Machine-learning estimates, not calculations

Q: What does ML-DFT-HSE06 give for the N–Be complex (NC–BeSi) in 3C-silicon carbide (F-43m, no. 216)?
A: The pairing energy (neutral pair from neutral constituents, > 0 is attractive) is 2.97 eV.

Task: estimate the surrogate DFT-r2SCAN result for Ni interstitial migration in aluminum nitride (P6_3mc, no. 186) (wurtzite, +1 charge state).
Answer: migration barrier 1.01 eV

Q: What does surrogate DFT-HSE06 give for Fe on Zr's site next to Si on Zr's site in monoclinic ZrO2 (P21/c)?
A: The pairing energy ((Fe_Zr-Si_Zr)^-3 formed from Fe_Zr^-2 + Si_Zr^-1, > 0 is attractive) is 0.06 eV.

Q: What does ML-estimated DFT-HSE06 give for the Zn–P complex (ZnSn–PO) in rutile tin dioxide (P4_2/mnm, no. 136) (remark: shallow levels aren't counted)?
A: The charge-state transition level (+3/+1) referenced to the VBM is 1.62 eV.